crystal; space group; functional; result
Al3W(VO4)6; R3, #146; ML-r2SCAN+U; slope of ln(magnetic moment) vs. ln(volume) 0.15
Ti7Sn8MoPd8; P2, #3; ML-r²SCAN; interband imaginary permittivity ε″ at 1.25 eV 29.8
BaAgInSe3; P2_1/m, #11; ML-r²SCAN; electron DOS mass mde 0.218 m0
NbIr2P; Cmcm; ML-r²SCAN; CIELAB lightness 78.4